Estimates, from a fitted model

The ML-estimated thermal conductivity of ZnP is 6.4 W/(m K) (room temperature).